Formula; Space group; Case; Theory; Remark; (+/0) defect level above the top of the valence band [eV]
BaBiVO5; Cm; Bi vacancy; ML-r2SCAN+rVV10 with HSE06 band edges; further charges may be stable; 1.3
orthorhombic NiTe2O5; Pbcn; V_{O} center; ML-DD-RSH-CAM; further charges may be stable; 2.2
LiAsF6; R-3; O on F's site; ML-hybrid DFT (HSE06); further charges may be stable; 1.8
Al₂SiO₅; Pnma, orthorhombic; substitutional Sm impurity at the Al site; ML-r2SCAN with HSE06 band edges; "further charges may be stable; 4f levels left out"; 1.3
Ag2Mo2O7; P-1; N on O's site; ML-hybrid DFT (HSE06); further charges may be stable; 0.5
BaAgScSe3; P21/m; Y on Ag's site; ML-r2SCAN+rVV10 with HSE06 band edges; further charges may be stable; 1.4
rhombohedral ZnSnO3; R-3; V_{O} center; ML-DD-RSH-CAM; further charges may be stable; 3.6
ZnF2; P42/mnm; Se on F's site; ML-r2SCAN with HSE06 band edges; further charges may be stable; 2.1
tetragonal ZnGa2GeP4; I-4; N_{Ge} center; ML-hybrid DFT (HSE06); further charges may be stable; 0.9
orthorhombic K3HoSi3O9; Pmn21; O_{i} center; ML-r2SCAN with HSE06 band edges; "further charges may be stable; 4f levels left out"; 1.0
orthorhombic perovskite YCoO3; -; vanadium replacing Co; ML-r2SCAN with HSE06 band edges; further charges may be stable; 2.4
LuRhO3 perovskite; -; O_{i} center; ML-r2SCAN with HSE06 band edges; further charges may be stable; 0.4
cubic Si; Fd-3m; Mo_{i} center; ML-r2SCAN with HSE06 band edges; further charges may be stable; 0.4
rhombohedral GaAlO3; R32; Ge_{Ga} center; ML-DD-RSH-CAM; further charges may be stable; 7.0
tetragonal ordered Mg0.5Hg0.5GeAs2; I-4; Al_{Mg} center; ML-r2SCAN+rVV10 with HSE06 band edges; further charges may be stable; 0.7
orthorhombic ErAcO4; Cmmm; Zr_{Ac} center; ML-DD-RSH-CAM; "further charges may be stable; 4f levels left out"; 5.1